ML-hybrid DFT (HSE06) gives AgHg2SbCl2 in Fdd2 a predicted band gap of 1.2 eV.

ML-hybrid DFT (HSE06) predicts that Gd3Au5O12 in C2/c, #15 has a predicted band gap of 3.0 eV.

ML-hybrid DFT (HSE06) predicts that Sr4N2O9 in P-3c1 has a predicted band gap of 3.9 eV.

ML-hybrid DFT (HSE06) predicts that Na2CaCrRe2Ni6P12 in Cm, #8 has a predicted band gap of 0.0 eV.

ML-hybrid DFT (HSE06) gives beryllium silicon nitride in P-1, #2 a predicted band gap of 6.0 eV.

ML-hybrid DFT (HSE06) gives KTlIn4I6 in P-3m1, #164 a predicted band gap of 2.0 eV.

ML-hybrid DFT (HSE06) predicts that Bi8In3RuNb3AsO28 in P1, #1 has a predicted band gap of 2.0 eV.

ML-hybrid DFT (HSE06) predicts that Li4Mg24Zn8Hf3O40 in P1, #1 has a predicted band gap of 4.7 eV.